Machine-learning estimates, not calculations

formula & space group & case & theory & remark & result \\
\hline
rutile germanium dioxide & - & F-Li pair ($\mathrm{F_{O}}$–$\mathrm{Li_{i}}$) & ML-estimated DFT-HSE06 & shallow levels aren't counted & transition level ε(+2/0) measured down from the CBM 0.09 eV \\
hafnium oxide & P2$_{1}$/c & diffusion of interstitial N, monoclinic, singly negative & ML-DFT-r2SCAN & - & migration barrier 1.97 eV \\
β-silicon nitride & - & Hf-Ta pair (HfSi–TaSi) & estimated DFT-HSE06 & shallow levels aren't counted & transition level ε(+1/0) measured from the VBM 3.45 eV \\
gallium arsenide & - & In-Mn pair ($\mathrm{In_{Ga}}$–$\mathrm{Mn_{i}}$) & ML-DFT-HSE06 & - & E$_{bind}$ (energy cost of separating the pair) for n-type limit, E$_{F}$ = E$_{c}$ 0.07 eV \\
h-boron nitride & - & As-B pair (AsB–BN) & estimated DFT-HSE06 & - & E$_{bind}$ (energy cost of separating the pair) for ($\mathrm{As_{B}}$–$\mathrm{B_{N}}$)$^{-1}$ formed from $\mathrm{As_{B}}^{0}$ + $\mathrm{B_{N}}^{-1}$ 2.95 eV \\
α-SnO & P4/nmm & Sc on Sn's site next to interstitial Fe & ML-estimated DFT-HSE06 & - & E$_{bind}$ (energy cost of separating the pair) for ($\mathrm{Sc_{Sn}}$–$\mathrm{Fe_{i}}$)$^{+1}$ formed from $\mathrm{Sc_{Sn}}^{-1}$ + $\mathrm{Fe_{i}}^{+2}$ 1 eV \\
4H-silicon carbide & - & Be-Pd pair (BeSi–PdC) & ML-DFT-HSE06 & - & E$_{bind}$ (energy cost of separating the pair) for neutral pair from neutral constituents 4.21 eV \\
2H-molybdenum disulfide & P6$_{3}$/mmc & Ni-Cu pair ($\mathrm{Ni_{Mo}}$–$\mathrm{Cu_{i}}$) & surrogate DFT-HSE06 & shallow levels aren't counted & transition level ε(-1/-2) measured from the VBM 1.21 eV \\
wurtzite GaN & P63mc & Ta on Ga's site next to a vacancy of Ga & ML-DFT-HSE06 & - & E$_{bind}$ (energy cost of separating the pair) for ($\mathrm{Ta_{Ga}}$–$\mathrm{V_{Ga}}$)$^{+1}$ formed from $\mathrm{Ta_{Ga}}^{+2}$ + $\mathrm{V_{Ga}}^{-1}$ 1.88 eV \\
bixbyite In2O3 & Ia-3 & Cl on O's site next to interstitial Mn & estimated DFT-HSE06 & shallow levels aren't counted & transition level ε(+3/+2) measured from the VBM 1.52 eV \\
tungstenite (tungsten disulfide) & P6$_{3}$/mmc & Sn-Y pair (SnW–YW) & ML-DFT-HSE06 & - & E$_{bind}$ (energy cost of separating the pair) for E$_{F}$ = E$_{v}$ + E$_{g}$/2 -0.3 eV \\
yttrium oxyfluoride & R$\bar{3}$m & diffusion of interstitial Ru, rhombohedral, singly positive & ML-predicted DFT-r2SCAN & - & migration barrier 2.25 eV \\
cubic ceria & - & vacancy-Fe pair ($\mathrm{V_{O}}$–$\mathrm{Fe_{i}}$) & surrogate DFT-HSE06 & shallow levels aren't counted & donor ionization energy (+1/0) 0.36 eV \\
cubic yttrium oxide & - & F-Sn pair (FO–SnY) & ML-estimated DFT-HSE06 & - & E$_{bind}$ (energy cost of separating the pair) for neutral pair from neutral constituents 2.37 eV \\
gallium phosphide & - & diffusion of interstitial Ru, doubly positive & ML-predicted DFT-r2SCAN & - & migration barrier 1.36 eV \\
monoclinic ZrO2 & P21/c & Ba on Zr's site next to interstitial F & surrogate DFT-HSE06 & - & E$_{bind}$ (energy cost of separating the pair) for E$_{F}$ = E$_{v}$ + E$_{g}$/2 0.47 eV \\
zinc-blende boron arsenide & - & Mo-Si pair (MoB–SiAs) & ML-predicted DFT-HSE06 & - & E$_{bind}$ (energy cost of separating the pair) for ($\mathrm{Mo_{B}}$–$\mathrm{Si_{As}}$)$^{+1}$ formed from $\mathrm{Mo_{B}}^{+2}$ + $\mathrm{Si_{As}}^{-1}$ 1.32 eV \\
A-type lanthanum oxide & - & Sn-La pair ($\mathrm{Sn_{La}}$–$\mathrm{La_{i}}$) & estimated DFT-HSE06 & - & E$_{bind}$ (energy cost of separating the pair) for ($\mathrm{Sn_{La}}$–$\mathrm{La_{i}}$)$^{+2}$ formed from $\mathrm{Sn_{La}}^{-1}$ + $\mathrm{La_{i}}^{+3}$ 1.38 eV \\
indium phosphide & - & C-F pair ($\mathrm{C_{P}}$–$\mathrm{F_{i}}$) & ML-predicted DFT-HSE06 & - & E$_{bind}$ (energy cost of separating the pair) for neutral pair from neutral constituents 1.48 eV \\
germanium & - & Ni-O pair ($\mathrm{Ni_{i}}$–$\mathrm{O_{i}}$) & ML-predicted DFT-HSE06 & - & E$_{bind}$ (energy cost of separating the pair) for neutral pair from neutral constituents 0.37 eV \\
silicon & - & Co-Li pair ($\mathrm{Co_{i}}$–$\mathrm{Li_{i}}$) & estimated DFT-HSE06 & shallow levels aren't counted & transition level ε(+1/0) measured from the VBM 1 eV \\
monoclinic gallium oxide & - & Li-Li pair ($\mathrm{Li_{i}}$–$\mathrm{Li_{i}}$) & ML-DFT-HSE06 & - & E$_{bind}$ (energy cost of separating the pair) for n-type limit, E$_{F}$ = E$_{c}$ -0.19 eV \\
zinc telluride & - & Hf-Li pair ($\mathrm{Hf_{Zn}}$–$\mathrm{Li_{i}}$) & estimated DFT-HSE06 & - & E$_{bind}$ (energy cost of separating the pair) for E$_{F}$ = E$_{v}$ + E$_{g}$/2 -0.48 eV \\
rutile SnO2 & P42/mnm & Cu on Sn's site next to Sc on Sn's site & surrogate DFT-HSE06 & - & E$_{bind}$ (energy cost of separating the pair) for ($\mathrm{Cu_{Sn}}$–$\mathrm{Sc_{Sn}}$)$^{-2}$ formed from $\mathrm{Cu_{Sn}}^{-1}$ + $\mathrm{Sc_{Sn}}^{-1}$ 0.24 eV \\
CuAu-I ordered InGaAs2 & P-4m2 & C on As's site next to interstitial O, an ordered alloy & surrogate DFT-HSE06 & - & E$_{bind}$ (energy cost of separating the pair) for p-type limit, E$_{F}$ = E$_{v}$ 0.55 eV \\
HZO & Pc & F-S pair (FO–SO), an ordered alloy & surrogate DFT-HSE06 & - & E$_{bind}$ (energy cost of separating the pair) for ($\mathrm{F_{O}}$–$\mathrm{S_{O}}$)$^{+3}$ formed from $\mathrm{F_{O}}^{+1}$ + $\mathrm{S_{O}}^{+2}$ -0.06 eV \\
Cu2O & Pn-3m & Na on Cu's site next to Sn on Cu's site & estimated DFT-HSE06 & shallow levels aren't counted & acceptor ionization energy (0/-1) 1.89 eV \\
zinc-blende SiGe & F$\bar{4}$3m & Au-Sn pair (AuGe–SnGe), an ordered alloy & estimated DFT-HSE06 & - & E$_{bind}$ (energy cost of separating the pair) for ($\mathrm{Au_{Ge}}$–$\mathrm{Sn_{Ge}}$)$^{+1}$ formed from $\mathrm{Au_{Ge}}^{+1}$ + $\mathrm{Sn_{Ge}}^{0}$ 0.13 eV \\
alpha-alumina & R$\bar{3}$c & S-Te pair (SO–TeO) & ML-predicted DFT-HSE06 & shallow levels aren't counted & transition level ε(+5/+4) measured from the VBM 0.03 eV \\
cubic scandium oxide & - & N-Zn pair (NO–ZnSc) & ML-DFT-HSE06 & - & E$_{bind}$ (energy cost of separating the pair) for ($\mathrm{N_{O}}$–$\mathrm{Zn_{Sc}}$)$^{-1}$ formed from $\mathrm{N_{O}}^{0}$ + $\mathrm{Zn_{Sc}}^{-1}$ 0.45 eV \\
zircon-type ZrSiO$_{4}$ & - & In-Li pair (InZr–LiZr) & ML-DFT-HSE06 & shallow levels aren't counted & transition level ε(-2/-4) measured from the VBM 2.04 eV \\
rhombohedral perovskite lanthanum aluminate & - & Li-Mg pair (LiLa–MgAl) & ML-DFT-HSE06 & - & E$_{bind}$ (energy cost of separating the pair) for ($\mathrm{Li_{La}}$–$\mathrm{Mg_{Al}}$)$^{+1}$ formed from $\mathrm{Li_{La}}^{+1}$ + $\mathrm{Mg_{Al}}^{0}$ 0.98 eV \\